Estimates from a network trained on simulations for materials that may not exist:

formula	space group	theory	electron-polaron binding energy E_b [meV]
La2 Pb1 S5 Zn1	No. 156	ML-r2SCAN+rVV10 and r2SCAN	71